Estimates for ideal, clean interfaces

Formula & Method & Remark & Work of separation [J/m²] \\
\hline
Pb(001) coating on Sr-terminated SrVO3(001) (cubic perovskite type) & estimated r2SCAN+rVV10 & this method has passed no lab check, and failed one on pairs that react & 0.6 \\
orthorhombic NbB(001) with a C40 TaGe2(0001) overlayer & estimated r2SCAN+rVV10 & - & 3.9 \\
trigonal Si3N4(10-10) with a cubic IrP3(100) overlayer & estimated r2SCAN+rVV10 & - & 2.5 \\
monoclinic MoO2(010) with a hexagonal Pd2Si(0001) overlayer & estimated r2SCAN+rVV10 & - & 1.4 \\